ML-RPBE gives Ga2V (0001) (P6_222) an energy of adsorption of CO (GGA-RPBE) of -1.6 eV. ML-RPBE predicts that Sn2LaLi (010) (Cmcm) has an E_ads(H) from RPBE of 0.2 eV. ML-RPBE predicts that the (112) surface of Rh4Zn3Al (I4/mmm) has an E_ads(H) from RPBE of -0.4 eV. ML-RPBE gives Ca4Fe2CoGe12Mo2 (311) (Fd-3m) an E_ads(S) from RPBE of -1.7 eV. ML-r2SCAN gives Ni2V (110) (Immm) a DFT-r2SCAN CH3 adsorption energy of 0.1 eV. an ML model of the study of adsorption in HSE06+D4 (starting from r²SCAN's structures) gives SrCuO4 (110) (P-1) an energy change on fluorine adsorption using the HSE06 hybrid functional with Grimme's D4 dispersion of 0.9 eV. an ML model of the study of adsorption in HSE06+D4 (starting from r²SCAN's structures) gives Mo3GaTe3 (21-30) (P6_3/m) an energy change on hydrogen adsorption using the HSE06 hybrid functional with Grimme's D4 dispersion of 0.4 eV. ML-r2SCAN predicts that Al3Cu2Y2 (010) (C2/m) has an Ead of F using r²SCAN of -2.9 eV. an ML model of the study of adsorption in HSE06 (starting from r²SCAN's structures) gives Ag2CrO4 (110) (Imma) an OH adsorption energy (HSE06) of 1.5 eV. an ML model of the study of adsorption in HSE06 (starting from r²SCAN's structures) predicts that ZnIrGd (201) (Pnma) has a hybrid-DFT (HSE06) adsorption energy for *S of -2.3 eV. ML-RPBE predicts that Ti9Ho6C10 (113) (P4/mmm) has an E_ads(O) from RPBE of -3.3 eV. ML-RPBE predicts that Cr4InN5 (31-2) (C2/m) has an E_ads(Cl) from RPBE of -0.9 eV.